Crystal; Space group; System; Functional; Remark; Result
amorphous Al0.87La0.13O1.186N0.209; -; -; ML-r2SCAN+rVV10; a learned potential made the glass; mass density 3.70 g/cm³
amorphous Ti51B49 oxide; -; -; ML-r2SCAN+rVV10; a learned potential made the glass; E_form -2.92 eV atom⁻¹
BaSr2Hf6O15 (barium strontium hafnium oxide); Imm2, orthorhombic; (011) surface plane, from the bulk band edges; ML-DFT-HSE06; -; IP 6.69 eV
Cmce Ba2PdF6(100) on Pmc21 AlGaN2(100) [wurtzite (11-20)]; -; -; ML-r2SCAN+rVV10; this method failed a lab check; work of separation 1.89 J/m^2
Rb6Na2HgSe3Cl16; P61, hexagonal; -; ML-DFT-r2SCAN; -; average electron effective mass 2.50 mₑ
Sr3La2UN6 (strontium lanthanum uranium nitride); R3, rhombohedral; -; ML-DFT-r2SCAN; -; hole effective mass m_h* 2.11 mₑ
Ba2InSbSe5; Cmc21; (100) surface; ML-r2SCAN+rVV10; -; surface energy 0.66 J/m^2
Ca24MgZn7O32 (calcium magnesium zinc oxide); R3m, rhombohedral; -; ML-DFT-HSE06; -; ε_inf 3.37
C49 HfGe2 (010)/antifluorite Rh2P (110) interface; -; -; ML-r2SCAN+rVV10; this method failed a lab check; work of separation 3.27 J/m^2
Fd-3m TiW(110) [bcc (110)] on Fm-3m PbS(100), fit 2; -; -; ML-r2SCAN+rVV10 with HSE06 band edges; this method failed a lab check; n-type Schottky barrier 0.04 eV
rock-salt NbN (100)/orthorhombic BaMgF4 (010) interface; -; -; ML-r2SCAN+rVV10; this method failed a lab check; work of separation 0.64 J/m^2
Ca2FeO2(SbO4); Cmc21, orthorhombic; (010) surface plane, from the bulk band edges; ML-DFT-HSE06; -; IP 7.75 eV
Zn0.125Mg0.875S0.8125Te0.1875/AlxGa1−xSb (x = 0.6875) heterojunction, (001) orientation, at the in-plane lattice constant of InAs; -; -; ML-HSE06 + spin-orbit coupling; this method failed a lab check; CBO (Al0.6875Ga0.3125Sb − Zn0.125Mg0.875S0.8125Te0.1875) 0.36 eV
Ti3Ge; I4/mmm; Ti and Ge on each other's sites, charge: 0; ML-DFT-r2SCAN; -; swap energy ΔE_swap for two nearby atoms 1.58 eV
InSe; P63/mmc; Sb on Se's site; ML-DFT-HSE06; further charges may be stable; (-1/0) level relative to the valence band maximum 0.31 eV
Zn8In7Al8SbO32; C2/m; (001) surface; ML-DFT-r2SCAN; -; surface energy 1.05 J/m^2